ML-r2SCAN meta-GGA predicts that a neutral Au-site vacancy in Au₂Ru₂Sc₅La₅ (space group Pbam, #55) (Au-rich) has a formation energy of 2.60 eV.
ML-r²SCAN+rVV10 predicts that a neutral La-site vacancy in ZnLa₄Se₃ (space group Pm-3m, #221) (La-rich) has a formation energy of 2.74 eV.